Cs3Ca3Mn2O10 (cesium calcium manganese oxide) (I4/mcm, tetragonal) by ML-r2SCAN+U shifted to the HSE06 gap -> long-wavelength birefringence 0.040
Sc3H11C7S2O15 (R-3, rhombohedral) by ML-r2SCAN+rVV10 shifted to the HSE06 gap -> long-wavelength birefringence 0.043
Bi8RhAs7S24 (C222, orthorhombic) by ML-r2SCAN shifted to the HSE06 gap + spin-orbit coupling -> long-wavelength birefringence 0.220
C3H5KN2O5 (Pnnm) by ML-r2SCAN+rVV10 shifted to the HSE06 gap -> long-wavelength birefringence 0.210
Sr2Se3O8 (C2/c, monoclinic) by ML-r2SCAN+rVV10 shifted to the HSE06 gap -> long-wavelength birefringence 0.110
Ga2Po4O11 (P21/c) by ML-r2SCAN shifted to the HSE06 gap -> long-wavelength birefringence 0.077
Na4Ni7(PO4)6 (Cm, monoclinic) by ML-r2SCAN+U shifted to the HSE06 gap -> long-wavelength birefringence 0.0209
Cs4Mg4USn2Se13 (I4, tetragonal) by ML-r2SCAN shifted to the HSE06 gap + spin-orbit coupling -> long-wavelength birefringence 0.108